Ti3Fe9O16 (space group P-1) by ML-r²SCAN+U (remark: without LO-TO splitting) → highest optical phonon frequency at Γ 684 cm⁻¹
AlGeS (space group R-3m) by ML-r²SCAN+rVV10 → average electron effective mass 0.53 m₀
CaTl2Te2 (space group R-3m) by ML-DFT-r2SCAN (remark: without LO-TO splitting) → highest optical phonon frequency at Γ 168 cm⁻¹
K2Ba4Te2PbAu2 (space group P4/nmm) by ML-DFT-r2SCAN → static relative permittivity 17.0
NbIr3 (110) (Pm-3m)/ZnS (10-10) (P6_3mc) [4H polytype] stack by ML-r²SCAN+rVV10 with HSE06 band edges (remark: this method failed a lab check) → Schottky barrier to the conduction band 1.53 eV
interface between amorphous Ho2Ir2O7 and GaN by ML-r²SCAN with hybrid band edges (remark: a learned potential made the glass; this method failed a lab check; 4f levels left out) → ΔEc (Ho2Ir2O7 relative to GaN) 0.96 eV
Ta2SnTeO10 (space group P1) by ML-DFT-r2SCAN → electronic contribution to the dielectric constant from r2SCAN 4.47
amorphous Si69B19Al12 oxide by ML-r²SCAN+rVV10 (remark: a learned potential made the glass) → density ρ 2.18 g/cm³